Estimated by a model fitted to DFT

We ran surrogate r2SCAN+rVV10 on orthorhombic CsCuO (110) deposited on cubic hafnium oxide (111) and found that its work of separation (WoS) is 0.39 J/m².